Learned estimates of DFT results for known or invented materials (not first-principles results)

[ML-r2SCAN with HSE06's shift] a-HfO2-MgO-Al2O3 (molar ratio 74.2:22.7:3.1) (remark: a learned potential made the glass; this method failed a lab check): estimated Tauc gap = 5.59 eV
[ML-DFT (r2SCAN)] ScGa2 (No. 63): mean linear thermal expansion at 300 K = 14.4 ppm/K